## Al3Ba on amorphous HfO2, with 4.5 interfacial O atoms per nm²
ML-r2SCAN meta-GGA results
remark: a learned potential made the glass; this method failed a lab check
effective work function: 3.4 eV

## IrTe2 contact to 1L-MoSe2
ML-r2SCAN+rVV10 with HSE06 band edges results
remark: this method failed a lab check
electron barrier: 1.0 eV

## TaB2–AlGaN2 (0001) interface
ML-r2SCAN with HSE06 band edges results
remark: this method failed a lab check
electron barrier: 2.5 eV

## amorphous Zr0.49Ta0.34Hf0.17Ox
ML-r2SCAN+rVV10 results
remark: a learned potential made the glass
formation energy: -3.4 eV/atom

## bilayer PdTe3
ML-r2SCAN+rVV10 results
remark: this method failed a lab check
work of separation: 0.57 J/m²

## amorphous As–S (49 at.% As and 51 at.% S)
ML-HSE06 hybrid DFT results
remark: a learned potential made the glass
predicted gap without tail states: 2.5 eV

## MgZnSe2 (space group Pna21), (010) surface, from the bulk band edges
ML-r2SCAN+rVV10 results
ionization potential: 6.3 eV

## triclinic Dy11O24Y5 (space group No. 1)
ML-r2SCAN meta-GGA results
formation energy: -3.9 eV per atom

## tetragonal InIr (space group No. 123), neutral Ir vacancy defect, Ir-rich limit
ML-r2SCAN meta-GGA results
formation energy: -0.1 eV

## cubic NaP3Rb2S3Te6 (110) (space group No. 198)
ML-r2SCAN meta-GGA results
ionization potential: 5.2 eV

## film of Pd (001) on TeO2 (101)
ML-r2SCAN+rVV10 results
remark: this method failed a lab check
work of separation: 1.0 J/m²

## interface of InAs1−xPx (x = 0.625) with In0.8125Ga0.1875As0.3125P0.6875 grown on GaAs0.3125Sb0.6875(001)
ML-HSE06 + spin-orbit coupling results
remark: this method failed a lab check
hole barrier from the first layer into the second: 0.0 eV

## cubic NiAl (110) on a cubic antiperovskite K3AuO (110) substrate
ML-r2SCAN+rVV10 with HSE06 band edges results
remark: this method failed a lab check
electron barrier: 0.9 eV

## monoclinic AgGaTe3Zn (space group No. 8), Mg substitutional on Ga, in the growth environment that most promotes this defect
ML-r2SCAN+rVV10 with HSE06 band edges results
remark: further charges may be stable
formation energy with Fermi level in mid gap: 0.0 eV

## rhombohedral MoO6V3 (01-12) (space group No. 146)
ML-r2SCAN meta-GGA results
surface energy: 1.4 J/m²

## largely disordered BeMo on amorphous HfO2
ML-r2SCAN meta-GGA results
remark: a learned potential made the glass
unrelaxed work of separation: 2.9 J/m²

## BaBi2O4 (space group C2/m), Tl on Ba's site, in the growth that favours it most
ML-r2SCAN+rVV10 with HSE06 band edges results
remark: further charges may be stable
formation energy with Fermi level in mid gap: 0.8 eV

## monoclinic CoI4Rb2 (space group No. 11)
ML-HSE06 hybrid DFT results
predicted band gap: 3.5 eV

## tetragonal Al4In4Mg5Se17 (100) (space group No. 82)
ML-r2SCAN+rVV10 results
ionization potential: 6.1 eV

## monoclinic F6MnNaRb2 (space group No. 12)
ML-r2SCAN+U results
mean electron effective mass: 14 electron masses

## triclinic Br3I16K4LiSn8Te (space group No. 1)
ML-HSEsol results
electronic permittivity: 5.6

## orthorhombic LaO3Tl (121) (space group No. 62)
ML-r2SCAN meta-GGA results
ionization potential: 5.9 eV

## cubic HfSi3 (space group No. 225)
ML-r2SCAN+rVV10 results
shear modulus: 50 GPa

## monoclinic CoMn8 (space group No. 12)
ML-r2SCAN meta-GGA results
shear modulus: 56 GPa